Estimated by a model fitted to DFT

Within ML-r2SCAN+rVV10, fcc Pd (111) grown on CsCl-type YbIn (111) is found to have an ideal work of separation of 3.56 J/m2. Within ML-r2SCAN+rVV10, Pm-3m MgAu(110) on Fd-3m MgAl2O4(110) (remark: this method failed a lab check: work of separation) is found to have an ideal work of separation of 1.35 J/m2. tetragonal Sn (100) grown on trigonal BaMg2P2 (10-11) was studied in ML-r2SCAN+rVV10 (remark: this method failed a lab check: work of separation), where its ideal work of separation equals 0.69 J/m2. Within ML-r2SCAN+rVV10, hexagonal Ti3Se4 (11-20) grown on hexagonal NiSb (0001) is found to have an ideal work of separation of 1.56 J/m2. cubic Ni3Ge (110) grown on cubic CoAl (110) was studied in ML-r2SCAN+rVV10, where its ideal work of separation equals 4.33 J/m2. rhombohedral Ba2PCl (01-12) grown on rhombohedral RbSmS2 (10-14) was studied in ML-r2SCAN+rVV10, where its ideal work of separation equals 0.61 J/m2. Within ML-r2SCAN+rVV10, hexagonal ScTe (10-11) grown on tetragonal Ti5Se4 (110) is found to have an ideal work of separation of 0.92 J/m2. bcc K (110) grown on hexagonal Ho (0001) was studied in ML-r2SCAN+rVV10, where its ideal work of separation equals 0.72 J/m2. Within ML-r2SCAN+rVV10, monoclinic TiS3 (001) grown on cubic Ge (110) is found to have an ideal work of separation of 0.58 J/m2. orthorhombic Ni2Ge (100) grown on orthorhombic YGe (111) was studied in ML-r2SCAN+rVV10, where its ideal work of separation equals 2.46 J/m2. orthorhombic HfGeTe4 (010) grown on hexagonal GaS (0001) was studied in ML-r2SCAN+rVV10, where its ideal work of separation equals 0.15 J/m2. Within ML-r2SCAN+rVV10, I4/mcm Nb5Si3(100) on P4132 Nb3Al2C(100) is found to have an ideal work of separation of 3.92 J/m2. trigonal Ta2C (0001) grown on tetragonal TaMoN (001) was studied in ML-r2SCAN+rVV10, where its ideal work of separation equals 3.07 J/m2. Cmmm BiTi8O7(010) on Pnma Sn2S3(001) was studied in ML-r2SCAN+rVV10 (remark: this method failed a lab check: work of separation), where its ideal work of separation equals 0.86 J/m2. P4/mmm TiAl(101) on Pnnm OsSb2(010) was studied in ML-r2SCAN+rVV10 (remark: this method failed a lab check: work of separation), where its ideal work of separation equals 2.41 J/m2. tetragonal CuAlSe2 (101) grown on monoclinic HfO2 (10-1) was studied in ML-r2SCAN+rVV10, where its ideal work of separation equals 1.23 J/m2.